Surrogate-model predictions

Task: estimate the estimated r2SCAN+rVV10 result for hexagonal Sm(0001) on a tetragonal ZrO₂(001) substrate (remark: this method failed a lab check: work of separation).
Answer: separation work 1.92 J/m²

Q: What does estimated r2SCAN+rVV10 give for rhombohedral Bi(0001) on a cubic SrTiO₃(100) substrate (remark: this method failed a lab check: work of separation)?
A: The separation work is 0.42 J/m².

Task: estimate the estimated r2SCAN+rVV10 result for P-6m2 MoP(10-11) on Pnma YF3(010) (remark: this method failed a lab check: work of separation).
Answer: separation work 0.74 J/m²

Q: What does estimated r2SCAN+rVV10 give for tetragonal Sr₂Nb₅O₉(001) on a hexagonal VB₂(101̄2) substrate?
A: The separation work is 2.88 J/m².

Task: estimate the estimated r2SCAN+rVV10 result for trigonal Ni₂In₃(101̄0) on a rhombohedral MnTiO₃(0001) substrate (remark: this method failed a lab check: work of separation).
Answer: separation work 1.4 J/m²

Task: estimate the estimated r2SCAN+rVV10 result for δ-UO₃(100) on a monoclinic Al₂O₃(100) substrate.
Answer: separation work 0.61 J/m²

Task: estimate the estimated r2SCAN+rVV10 result for In(101) deposited on InTaO₄(1̄11) (remark: this method failed a lab check: a work of adhesion's change between two substrates).
Answer: ideal work of separation (W_sep) 0.71 J/m²

Q: What does estimated r2SCAN+rVV10 give for hexagonal Zr(0001) on a tetragonal AgGaS₂(101) substrate (remark: this method failed a lab check: work of separation)?
A: The separation work is 2.96 J/m².

Task: estimate the estimated r2SCAN+rVV10 result for TiSi₂(010) [Cmcm] on a tetragonal MnAl(001) substrate.
Answer: separation work 3.69 J/m²

Q: What does estimated r2SCAN+rVV10 give for I-42d CuGaS2(103) on P42/mnm SnO2(100)?
A: The separation work is 0.63 J/m².

Q: What does estimated r2SCAN+rVV10 give for P63/mmc InGaO3(0001) on Fm-3m PbS(110)?
A: The separation work is 0.62 J/m².

Task: estimate the estimated r2SCAN+rVV10 result for D022 NbGa₃(001) on a tetragonal Nb₅Te₄(110) substrate.
Answer: separation work 1.28 J/m²